Output of a DFT surrogate (not simulated directly)

When the Rb2ZnSnTe4(001) surface (C2/c, monoclinic) is calculated with ML-r2SCAN+rVV10, the surface energy σ is 0.26 J/m².

We ran ML-r2SCAN+rVV10 on a-LuLaOx (Lu:La = 78:22) (remark: a learned potential made the glass) and found that its Young's modulus E is 106 GPa.

We ran ML-DFT-r2SCAN on amorphous zinc aluminum hafnium oxynitride (Zn0.35Al0.35Hf0.3O1.325N0.1) (remark: a learned potential made the glass) and found that its ε(0) is 13.8.

We ran ML-HSE06 + spin-orbit coupling on ZnSe/Al0.1875Ga0.8125As0.75P0.25 on GaAs(001) (remark: this method failed a lab check) and found that its conduction band offset Ec(Al0.1875Ga0.8125As0.75P0.25) − Ec(ZnSe) is 0.17 eV.